Within ML-DFT (r2SCAN), a (11-20) slab of Al3MnTa2 (space group R-3m, rhombohedral) is found to have a surface energy of 2.22 J/m².
Within ML-DFT (r2SCAN), HfNiPdCu (space group Pmmm) is found to have a predicted band gap of 0.00 eV.
Within ML-r2SCAN+D3, Ga–Se glass (36 at.% Ga and 64 at.% Se) (remark: a learned potential made the glass) is found to have a formation energy of -0.54 eV/atom.
Mg5Rh4Ir (space group P4/mmm) was studied in ML-DFT (r2SCAN), where its energy of formation equals -0.46 eV per atom.